Surrogate-model predictions

[estimated r2SCAN+rVV10] CuInTe₂ (001) covered by VP (101̄0) (remark: this method failed a lab check: work of separation): separation work = 1.59 J m⁻²
[estimated r2SCAN+rVV10] K₃Sb (0001) covered by La₂GeI₂ (0001): separation work = 0.31 J m⁻²